orthorhombic CePtSn [Pnma] was studied in ML-r2SCAN meta-GGA, where its plasma frequency equals 2.17 eV.
Within ML-r2SCAN meta-GGA, V2Ni6Ru [C2/m] is found to have a plasma frequency of 2.99 eV.